Machine-learning estimates, not calculations

ferroelectric orthorhombic HfO2, As atom occupying an O lattice site complexed with a Ti atom occupying a Hf lattice site
functional: ML-predicted HSE06
pair binding energy for (As_{O}-Ti_{Hf})^• formed from As_{O}^• + Ti_{Hf}^× (positive means attraction): 1.05 eV